Predictions of a model fitted to DFT for materials that may not exist

Formula; Method; Remark; W_sep [J m-2]
HoTl(110) grown on SbI3(0001); ML-r2SCAN+rVV10; this method failed a lab check; 1.03
SrIn2P2(10-10) grown on NaInS2(10-14); ML-r2SCAN+rVV10; this method failed a lab check; 0.45
BaSiO3(001) grown on KInTe2(100); ML-r2SCAN+rVV10; this method failed a lab check; 0.29
CaSb2O6(10-12) grown on YInO3(11-20); ML-r2SCAN+rVV10; this method failed a lab check; 1.51
I4/mmm TaNi2(001) on P63/mmc Pr(0001); ML-r2SCAN+rVV10; this method failed a lab check; 3.52
P63/mmc Cr2AlC(10-10) on P63/mmc K3Sb(0001); ML-r2SCAN+rVV10; this method failed a lab check; 0.61
MoGe2(001) grown on ErMg(110); ML-r2SCAN+rVV10; this method failed a lab check; 3.20
SrZnF4(112) grown on Cu(100); ML-r2SCAN+rVV10; this method failed a lab check; 0.97
hexagonal Co(0001) grown on B6O(01-12); ML-r2SCAN+rVV10; this method failed a lab check; 3.41
Nb4O5(100) grown on MnO2(100); ML-r2SCAN+rVV10; this method failed a lab check; 4.06
Cmcm CrB(010) on F-43m ZnTe(110); ML-r2SCAN+rVV10; this method failed a lab check; 1.95
Fe3Si(110) grown on Ba4As2O(001); ML-r2SCAN+rVV10; this method failed a lab check; 1.16
YPtSb(110) grown on triclinic HfZrO4(001) [baddeleyite (001)]; ML-r2SCAN+rVV10; this method failed a lab check; 1.37
AgCuS(010) grown on Ba2In2O5(100); ML-r2SCAN+rVV10; this method failed a lab check; 1.69
Fm-3m Pd(110) on Fm-3m ScB12(100); ML-r2SCAN+rVV10; this method failed a lab check; 4.08
Ar(111) grown on Bi2GeO5(110), fit 2; ML-r2SCAN+rVV10; this method failed a lab check; 0.12